Neural-network predictions for possibly hypothetical materials

Al2Te2S (Imm2) by ML-r2SCAN+rVV10 (remark: without LO-TO splitting) -> highest zone-center phonon 467 cm⁻¹
Ca3Ni (Pnma) by ML-DFT (r2SCAN) (remark: without LO-TO splitting) -> highest zone-center phonon 220 cm⁻¹
Bi3InSe6 (Pm) by ML-r2SCAN+rVV10 (remark: without LO-TO splitting) -> highest zone-center phonon 205 cm⁻¹
SrHf(PO4)2 (P-3) by ML-r2SCANh (remark: without LO-TO splitting) -> highest zone-center phonon 1202 cm⁻¹
HgCuNiF6 (P4_2nm) by ML-r2SCAN+U (remark: without LO-TO splitting) -> highest zone-center phonon 506 cm⁻¹
Sr4Fe2Re3Cl3O10 (P6_3mc) by ML-r2SCAN+U (remark: without LO-TO splitting) -> highest zone-center phonon 867 cm⁻¹
Rb2HfICl5 (I4mm) by ML-r2SCAN+rVV10 (remark: without LO-TO splitting) -> highest zone-center phonon 329 cm⁻¹
GdInF6 (P-1) by ML-DFT (r2SCAN) (remark: without LO-TO splitting) -> highest zone-center phonon 564 cm⁻¹
Ba3La7Cr7Ti3O30 (P1) by ML-r2SCAN+U (remark: without LO-TO splitting) -> highest zone-center phonon 759 cm⁻¹
YRhCu (Cmcm) by ML-DFT (r2SCAN) (remark: without LO-TO splitting) -> highest zone-center phonon 221 cm⁻¹
Sr2LaMn2FeO9 (P-3c1) by ML-r2SCAN+U (remark: without LO-TO splitting) -> highest zone-center phonon 734 cm⁻¹
Mn(PF6)2 (P-1) by ML-r2SCAN+U+rVV10 (remark: without LO-TO splitting) -> highest zone-center phonon 942 cm⁻¹